Output of a DFT surrogate (not simulated directly)

According to ML-r²SCAN, AuYSc4 (space group Imm2) has a highest plasma frequency of 2.81 eV.
At the ML-r²SCAN level, W3Pd5Sn3Ga3Sc6 (space group Imma) shows a highest plasma frequency of 2.75 eV.
According to ML-r²SCAN, Au2Pd4AlSc2Y3 (space group P1) has a highest plasma frequency of 3.57 eV.
According to ML-r²SCAN, Pd4SZn5 (space group P4/mmm) has a highest plasma frequency of 5.74 eV.